Surrogate-model predictions

CdTe, interstitial zirconium (Zr_i) diffusion, neutral / ML-r²SCAN / migration barrier: 1.01 eV
3C-CSi (space group F-43m, No. 216), Bi_C-Co_Si associate / ML-estimated HSE06 / E_bind (E_F at midgap, positive means attraction): 1.03 eV
diamond cubic Si (space group Fd-3m), Au on Si's site next to interstitial Cl / ML-HSE06 (remark: shallow levels aren't counted) / transition level ε(0/−1) measured from the VBM: 0.88 eV
monoclinic HfO2, Cd_Hf-V_O associate / estimated HSE06 / E_bind (Fermi level at the host's own trapped hole's level, positive means attraction): 0.77 eV